* Sc₅Au₂Te₂ (Cmce, no. 64): ML-r²SCAN modulus of rigidity 30.7 GPa